Rough figures, taken from calculations and perturbed at random

{"compound": "Hf0.5Zr0.5O2 in hafnia's polar orthorhombic form, with Hf and Zr in alternate (001) planes", "system": "La on Hf's site next to N on O's site", "method": "approximate HSE06", "Fermi-level-dependent binding energy at the conduction band's bottom [eV]": -0.41}
{"compound": "rutile GeO2", "system": "vacancy on the O sublattice with Sb substituting for Ge as its nearest neighbour", "method": "approximate HSE06", "transition level above valence band (+3/+1) [eV]": 1.93}